Rough figures, taken from calculations and perturbed at random.

With exchange and correlation described by approximate HSE06, the migration energy barrier Em parallel to the (0 0 1) plane for Co diffusing interstitially in bulk 2H-WSe2 (singly positive, unpaired electrons: 2) is 1.1 eV.
For reference, the approximate r2SCAN barrier to long-range migration in three dimensions for Ar migration by the interstitial mechanism in CdTe (F-43m, zinc-blende, charge 0) is 1.0 eV.
For La diffusing interstitially in hexagonal BN (triply positive), approximate HSE06 gives the migration energy barrier Em parallel to the (0 0 1) plane as 0.4 eV.
We consider F migration by the vacancy mechanism in SiO2 (P3221, α-quartz, on O's site, paired with a vacancy of O, charge +1) (remark: r2SCAN's barrier changed by +0.31 eV from the smaller supercell to the larger, so it may not be converged in the cell's size; The r2SCAN search in 72 sites also met a path whose top is at only about 4.1 eV; At the highest saddle the closed shell isn't the lowest electronic state), for which the approximate r2SCAN barrier to long-range migration in three dimensions is about 3.98 eV.
The approximate r2SCAN number for the energy barrier for migration along [1 0 1] of Mn migration by the interstitial mechanism in ZrO2 (P21/c, monoclinic, charge +3, unpaired electrons: 4) is about 2.7 eV.
The migration energy barrier Em parallel to the (0 0 1) plane for Ta diffusing interstitially in rutile SnO2 (triply positive) (remark: At the lowest form or the saddle a carrier is only weakly bound, and spreads over much of the supercell), according to approximate HSE06, is about 2.41 eV.
The short answer is that the approximate HSE06 energy barrier for migration along [0 1 0] for the Sn–vacancy pair moving on the Ga sublattice in β-Ga2O3 (doubly negative) (remark: r2SCAN's barrier changed by -0.33 eV from the smaller supercell to the larger, so it may not be converged in the cell's size) is about 2.93 eV.
The approximate r2SCAN prediction for the barrier to long-range migration in three dimensions of Mo migration by the interstitial mechanism in SiC (F-43m, 3C, charge +1, unpaired electrons: 1) is 1.66 eV.
Property: migration energy barrier Em parallel to the (0 0 1) plane; system: As diffusing interstitially in hexagonal La2O3 (singly negative) (remark: The lowest form's or the saddle's largest moves, in the smaller cell and then in HSE06, add up to over 0.8 Å, so HSE06's value is less sure); approximate r2SCAN value: 0.1 eV.
Approximate r2SCAN migration energy barrier Em parallel to the (0 0 1) plane for the Ag–vacancy pair moving on the Co sublattice in hcp Co: 1.21 eV.
For the barrier to long-range migration in three dimensions for the O–vacancy pair moving on the Ge sublattice in diamond-cubic Ge (net charge 0) (remark: At the lowest form or the saddle a carrier is only weakly bound, and spreads over much of the supercell), the approximate r2SCAN value is about 1.22 eV.
In approximate r2SCAN, the barrier to long-range migration in three dimensions associated with the Be–vacancy pair moving on the In sublattice in bixbyite In2O3 (net charge -4) (remark: The guest and the vacancy have formal charges of one sign, so they may repel, and be kept together only by the definition) is about 2.0 eV.
The migration energy barrier Em parallel to the (0 0 1) plane that approximate r2SCAN assigns to N migration by the interstitial mechanism in La2O3 (P-3m1, hexagonal, charge -3) is 0.56 eV.
If approximate r2SCAN is used for Ru diffusing interstitially in rutile TiO2 (doubly positive) (remark: The test that the top is a first-order saddle didn't settle), the resulting energy barrier for migration along [0 0 1] is 2.8 eV.
Using approximate HSE06, we find that the migration energy barrier Em parallel to the (0 0 1) plane for Au diffusing interstitially in 4H-SiC (singly positive) is about 1.3 eV.
The approximate HSE06 migration energy barrier Em parallel to the (0 0 1) plane for W migration by the interstitial mechanism in GaN (P63mc, wurtzite, charge +2, unpaired electrons: 2) is 1.3 eV.
